Rough figures, taken from calculations and perturbed at random

- wurtzite ZnO in P63mc, N-on-O substitution directly beside a single N atom replacing O: approximate HSE06 distance of the -1/-2 level below the conduction band 0.3 eV
- diamond, substitutional Ge on the C sublattice paired with P substituting for C: approximate HSE06 charge transition level (+1/0) below the conduction band minimum 0.87 eV
- monoclinic HfO2, nearest-neighbor pair of a Ta_Hf substitution and Sc on the Hf site: approximate HSE06 +1/0 level below the conduction band minimum 5.41 eV
- zircon (ZrSiO4), P at a site normally held by Si paired with the N_O substitutional defect at nearest-neighbour distance: approximate HSE06 distance of the +2/+1 level below the conduction band 5.55 eV